Approximate values from a learned model for known or invented materials (not first-principles results)

* V(100) [Im-3m] on top of VN(100) [Fm-3m], coincidence cell 2: ML-r²SCAN+rVV10 (remark: this method failed a lab check) work of separation 5.19 J/m^2
* Li(110) [Im-3m] on top of ZnAl2Te4(100) [I-4]: ML-r²SCAN+rVV10 (remark: this method failed a lab check) work of separation 1.15 J/m^2
* BeSe(100) [F-43m] on top of YMg(100) [Pm-3m]: ML-r²SCAN+rVV10 (remark: this method failed a lab check) work of separation 2.19 J/m^2
* P4/mmm BaNb4O6(100) on Fm-3m VN(100): ML-r²SCAN+rVV10 (remark: this method failed a lab check) work of separation 3.39 J/m^2
* ThRh3(100) [Pm-3m] on top of NaLaSe2(10-14) [R-3m]: ML-r²SCAN+rVV10 (remark: this method failed a lab check) work of separation 1.94 J/m^2
* PtSe2(0001) [P-3m1] on top of ZnO(10-10) [P6_3mc]: ML-r²SCAN+rVV10 (remark: this method failed a lab check) work of separation 0.56 J/m^2
* CdTe(100) [F-43m] on top of Ag2SeO4(011) [Fddd]: ML-r²SCAN+rVV10 (remark: this method failed a lab check) work of separation 0.81 J/m^2
* Fm-3m Xe(100) on Immm Na2PtO2(001), fit 2: ML-r²SCAN+rVV10 (remark: this method failed a lab check) work of separation 0.16 J/m^2
* Pnna GeAsSe(001) on P42/mnm ZnSb2O6(100): ML-r²SCAN+rVV10 (remark: this method failed a lab check) work of separation 0.29 J/m^2
* Ca3VN3(010) [Cmcm] on top of RbPbCl3(100) [Pm-3m]: ML-r²SCAN+rVV10 (remark: this method failed a lab check) work of separation 1.17 J/m^2
* Pm-3n Nb3Ge(110) on Cmcm Al2TiO5(010): ML-r²SCAN+rVV10 (remark: this method failed a lab check) work of separation 2.21 J/m^2
* Mo(110) [Im-3m] on top of SrCu2O2(100) [I4_1/amd]: ML-r²SCAN+rVV10 (remark: this method failed a lab check) work of separation 2.05 J/m^2